1. Na2ZrF8·6H2O (C2/c, monoclinic): ML-r2SCAN+rVV10 shear modulus G 13.0 GPa
2. CuSi2 (R-3m, rhombohedral), migration of the Si vacancy, path: the easiest: ML-r2SCAN on a learned potential's paths migration barrier 0.32 eV
3. B3FMg5O9 (Cm, monoclinic), migration of the Mg vacancy, ion charge: 2, path: the easiest: ML-HSE06 on a learned potential's paths migration barrier 0.97 eV
4. C13H9NOS (P21, monoclinic): ML-HSE predicted VBM–CBM gap 3.46 eV
5. BiTa on a-ZrO2: ML-r²SCAN (remark: a learned potential made the glass) W_sep (unrelaxed) 0.30 J/m2
6. ordered Na0.875K0.125Cl (P4/mmm, tetragonal): ML-HSE predicted VBM–CBM gap 6.50 eV
7. Y on GaN(000-1): ML-r2SCAN with HSE06 band edges (remark: this method failed a lab check) barrier height Φ_Bn 0.38 eV
8. Sr2SiS4 (Pnma), neutral S vacancy, S-rich: ML-r²SCAN defect formation enthalpy ΔH_f 3.37 eV